# Output of a DFT surrogate for materials that may not exist (not calculations)

When Pd7Bi2 [P42/mnm] is calculated with ML-r2SCAN, the plasma energy is 3.44 eV.
When Ga2PbS4 [Fddd] (temperature: 300) is calculated with ML-r2SCAN, the mean κ_lat at 300 K with no phonon–isotope scattering (r2SCAN phonon BTE) is 0.92 W/(m·K).